Estimated by a model fitted to DFT

cubic RuTe<sub>2</sub>(111) on top of zinc-blende AgI(111)A by surrogate r2SCAN+rVV10 → interface separation energy 0.88 J/m²
tetragonal CrO<sub>2</sub>(100) on top of cubic InAs(110) by surrogate r2SCAN+rVV10 (remark: this method failed a lab check: work of separation) → interface separation energy 1.25 J/m²
Cmcm ZrSi(001) on P-1 HfZrO4(101) [baddeleyite (-101)] by surrogate r2SCAN+rVV10 (remark: this method failed a lab check: work of separation) → interface separation energy 1.84 J/m²
Ta-terminated tungsten carbide-type TaN(0001) with a Ba(110) overlayer by surrogate r2SCAN+rVV10 (remark: this method has passed no lab check, and failed one on pairs that react) → work of interfacial separation per unit area 2.17 J/m²
tetragonal Zr<sub>9</sub>S<sub>2</sub>(001) on top of body-centered cubic Nb(110) by surrogate r2SCAN+rVV10 → interface separation energy 3.74 J/m²
hexagonal Ti<sub>2</sub>InN(0001) on top of β-DyH<sub>2</sub>(111) by surrogate r2SCAN+rVV10 → interface separation energy 2.51 J/m²
orthorhombic Pd<sub>3</sub>S(001) on top of orthorhombic PtO<sub>2</sub>(010) by surrogate r2SCAN+rVV10 (remark: this method failed a lab check: work of separation) → interface separation energy 2.16 J/m²
orthorhombic AuSn<sub>4</sub>(010) on top of cubic ZnSe<sub>2</sub>(100) by surrogate r2SCAN+rVV10 (remark: this method failed a lab check: work of separation) → interface separation energy 0.62 J/m²
δ-TaNi<sub>3</sub>(010) on top of cubic TiIr<sub>3</sub>(111) by surrogate r2SCAN+rVV10 → interface separation energy 5.16 J/m²
Pm-3m Ti3AlC(100) on I-4 ZnAl2Te4(100) by surrogate r2SCAN+rVV10 (remark: this method failed a lab check: work of separation) → interface separation energy 1.55 J/m²
Cc Ga2Se3(010) on I-42m Cu2ZnGeS4(110) by surrogate r2SCAN+rVV10 → interface separation energy 0.9 J/m²
Zr(0001) on V2C(111) (ζ-Fe2N structure) by surrogate r2SCAN+rVV10 (remark: this method has passed no lab check, and failed one on pairs that react) → work of interfacial separation per unit area 4.16 J/m²
hexagonal close-packed Os(0001) on top of cubic K<sub>2</sub>PdCl<sub>6</sub>(100) by surrogate r2SCAN+rVV10 (remark: this method failed a lab check: work of separation) → interface separation energy 0.51 J/m²
tetragonal Fe<sub>2</sub>B(001) on top of trigonal GeO<sub>2</sub>(01-11) by surrogate r2SCAN+rVV10 (remark: this method failed a lab check: work of separation) → interface separation energy 2.27 J/m²
P63/mmc Ti2AlC(0001) on Immm Na2PtO2(011) by surrogate r2SCAN+rVV10 (remark: this method failed a lab check: work of separation) → interface separation energy 2.38 J/m²
Li<sub>3</sub>PO<sub>4</sub>(110) with a TiN(001) overlayer by surrogate r2SCAN+rVV10 (remark: this method failed a lab check: a work of adhesion's change between two substrates) → work of interfacial separation per unit area 0.8 J/m²
P2/c InNbO4(110) on I4/mmm Ba4As2O(001) by surrogate r2SCAN+rVV10 → interface separation energy 1.74 J/m²
monoclinic Ta<sub>2</sub>Te<sub>3</sub>(20-1) on top of tetragonal ZrSiS(001) by surrogate r2SCAN+rVV10 → interface separation energy 0.35 J/m²
LaPO<sub>4</sub>(001) with a Bi(0001) overlayer by surrogate r2SCAN+rVV10 (remark: this method failed a lab check: a work of adhesion's change between two substrates) → work of interfacial separation per unit area 0.33 J/m²
trigonal CaMg<sub>2</sub>N<sub>2</sub>(10-11) on top of tetragonal GeO<sub>2</sub>(100) by surrogate r2SCAN+rVV10 → interface separation energy 0.91 J/m²
orthorhombic ScAlN<sub>2</sub>(010) [wurtzite (10-10)] on top of orthorhombic LaYO<sub>3</sub>(100) by surrogate r2SCAN+rVV10 → interface separation energy 1.84 J/m²
Sr-terminated SrMoO<sub>3</sub>(001) with a Ru(0001) overlayer by surrogate r2SCAN+rVV10 (remark: this method has passed no lab check, and failed one on pairs that react) → work of interfacial separation per unit area 1.41 J/m²
Fm-3m YP(100) on Im-3m Ta(110) by surrogate r2SCAN+rVV10 → interface separation energy 2.71 J/m²
TiAl(101) on Ni2Si(101) (Co2Si structure) by surrogate r2SCAN+rVV10 (remark: this method has passed no lab check, and failed one on pairs that react) → work of interfacial separation per unit area 3.79 J/m²
cubic HfN(100) on top of chalcopyrite MgGeAs<sub>2</sub>(110) by surrogate r2SCAN+rVV10 (remark: this method failed a lab check: work of separation) → interface separation energy 1.6 J/m²
P-62m TaN(11-20) on Im-3m Ta(110) by surrogate r2SCAN+rVV10 → interface separation energy 4.85 J/m²
Ccce AuSn4(110) on P4132 Ta3Al2C(110) by surrogate r2SCAN+rVV10 → interface separation energy 2.43 J/m²
monoclinic TiO(001) on top of skutterudite CoSb<sub>3</sub>(110) by surrogate r2SCAN+rVV10 (remark: this method failed a lab check: work of separation) → interface separation energy 2.09 J/m²
trigonal Co<sub>2</sub>AlSi<sub>2</sub>(11-20) on top of rhombohedral Ba<sub>3</sub>As<sub>2</sub>O<sub>8</sub>(01-12) by surrogate r2SCAN+rVV10 (remark: this method failed a lab check: work of separation) → interface separation energy 0.78 J/m²
C2/m PaOBr3(10-1) on P-3m1 MgI2(01-11) by surrogate r2SCAN+rVV10 → interface separation energy 0.23 J/m²
F-43m GaP(110) on C2/m Gd3BiO3(20-1) by surrogate r2SCAN+rVV10 → interface separation energy 1.48 J/m²
cubic ScPt(111) on top of rhombohedral MoS<sub>2</sub>(0001) by surrogate r2SCAN+rVV10 (remark: this method failed a lab check: work of separation) → interface separation energy 1.35 J/m²